| Compound | Functional | Remark | Material density [g/cm^3] |
|---|---|---|---|
| amorphous CoZrScB (atomic ratio Co:Zr:Sc:B = 58:16:6:20) | ML-r2SCAN | a learned potential made the glass | 7.39 |
| amorphous Ta57Ni26Hf17 oxide | ML-r²SCAN+rVV10 | a learned potential made the glass | 7.82 |
| amorphous Ge–Mg–B–P–O (13.6 at.% Ge, 12.9 at.% Mg, 6.4 at.% B, 4.9 at.% P and 62.1 at.% O) | ML-r²SCAN+rVV10 | a learned potential made the glass | 3.40 |
| amorphous Si69K31 oxynitride with 31% N | ML-r²SCAN+rVV10 | a learned potential made the glass | 2.52 |
| amorphous TiLa (atomic ratio Ti:La = 55:45) | ML-r2SCAN | a learned potential made the glass | 5.67 |
| amorphous FeBaCoSi (atomic ratio Fe:Ba:Co:Si = 64:10:9:17) | ML-r2SCAN | a learned potential made the glass | 6.33 |
| amorphous AsSbTeSe (atomic ratio As:Sb:Te:Se = 36:21:25:18) | ML-r²SCAN+rVV10 | a learned potential made the glass | 5.32 |
| amorphous Sn oxynitride with 59% N | ML-r²SCAN+rVV10 | a learned potential made the glass | 6.36 |
| amorphous Ga13Ge13Se74 | ML-r²SCAN+rVV10 | a learned potential made the glass | 4.34 |
| amorphous AlTeSe (atomic ratio Al:Te:Se = 27:21:52) | ML-r²SCAN+rVV10 | a learned potential made the glass | 4.37 |
| amorphous C57Ba43 oxide | ML-r²SCAN+rVV10 | a learned potential made the glass | 4.46 |
| amorphous Ta–Bi–Nb–O (15.8 at.% Ta, 8.4 at.% Bi, 6.8 at.% Nb and 69 at.% O) | ML-r²SCAN+rVV10 | a learned potential made the glass | 7.18 |
| amorphous Al–Ga–O (29.2 at.% Al, 10.8 at.% Ga and 60 at.% O) | ML-r²SCAN+rVV10 | a learned potential made the glass | 3.75 |
| amorphous B–Si–Al–O–N (28.1 at.% B, 8.3 at.% Si, 7.5 at.% Al, 28.6 at.% O and 27.5 at.% N) | ML-r²SCAN+rVV10 | a learned potential made the glass | 2.30 |
| amorphous MoB (atomic ratio Mo:B = 63:37) | ML-r2SCAN | a learned potential made the glass | 8.75 |
| amorphous Ta–W–O (22.5 at.% Ta, 5.3 at.% W and 72.2 at.% O) | ML-r²SCAN+rVV10 | a learned potential made the glass | 6.97 |
| amorphous Hf–Si–Lu–O–N (26.4 at.% Hf, 6.1 at.% Si, 3.6 at.% Lu, 50.4 at.% O and 13.4 at.% N) | ML-r²SCAN+rVV10 | a learned potential made the glass | 8.58 |
| amorphous Ga38Ge34Te28 | ML-r²SCAN+rVV10 | a learned potential made the glass | 5.40 |
| amorphous Ti₄B | ML-r2SCAN | a learned potential made the glass | 4.53 |
| amorphous Si–B–W–O (17.2 at.% Si, 13.4 at.% B, 3.8 at.% W and 65.7 at.% O) | ML-r²SCAN+rVV10 | a learned potential made the glass | 2.67 |
| amorphous Nb–Hf–Pb–O (20.9 at.% Nb, 5.4 at.% Hf, 5.4 at.% Pb and 68.4 at.% O) | ML-r²SCAN+rVV10 | a learned potential made the glass | 5.71 |
| amorphous Nb44La39Si17 oxide | ML-r²SCAN+rVV10 | a learned potential made the glass | 5.05 |
| amorphous CoNiB (atomic ratio Co:Ni:B = 37:36:27) | ML-r2SCAN | a learned potential made the glass | 8.19 |
| amorphous Hf–La–Al–Ti–O (17 at.% Hf, 10.1 at.% La, 6.9 at.% Al, 2.2 at.% Ti and 63.8 at.% O) | ML-r²SCAN+rVV10 | a learned potential made the glass | 7.17 |
| amorphous P71Ti29 oxide | ML-r²SCAN+rVV10 | a learned potential made the glass | 2.89 |
| amorphous Fe51B30Co16Ta3 | ML-r2SCAN | a learned potential made the glass | 7.88 |
| amorphous Ge23Te35Si34Se8 | ML-r²SCAN+rVV10 | a learned potential made the glass | 4.42 |
| amorphous Si–B–O–N (19.3 at.% Si, 17.8 at.% B, 57.8 at.% O and 5 at.% N) | ML-r²SCAN+rVV10 | a learned potential made the glass | 2.07 |
| amorphous FeWB (atomic ratio Fe:W:B = 61:25:14) | ML-r2SCAN | a learned potential made the glass | 11.31 |
| amorphous W51Pt20Co19Ta10 | ML-r2SCAN | a learned potential made the glass | 16.52 |
| amorphous Si46Al28Y13Nb13 oxide | ML-r²SCAN+rVV10 | a learned potential made the glass | 3.21 |
| amorphous Zn–In–Al–O (28.8 at.% Zn, 8.7 at.% In, 8.2 at.% Al and 54.2 at.% O) | ML-r²SCAN+rVV10 | a learned potential made the glass | 5.39 |